# Output of a DFT surrogate for materials that may not exist

Task: estimate the ML-r2SCAN result for a-Zr-Sr (39 at.% Sr, balance Zr) (remark: a learned potential made the glass).
Answer: per-atom formation energy 0.21 eV atom⁻¹